Machine-learning estimates, not calculations

formula, case, method, remark, result
4H-SiC, complex of a vanadium atom occupying a silicon lattice site and a titanium atom occupying a silicon lattice site, ML-predicted DFT-HSE06, -, binding energy (positive if they attract) (between neutral defects) 0.21 eV
m-HfO2, complex of interstitial lithium and an yttrium atom occupying a hafnium lattice site, surrogate DFT-HSE06, shallow levels aren't counted, transition level above valence band (-1/-2) 5.6 eV